Properties predicted by machine learning for materials that may not exist

ML-r2SCAN meta-GGA run on Rb2GeF4 in P4/mmm finished: bandgap calculated with spin–orbit coupling (SOC) = 3.97 eV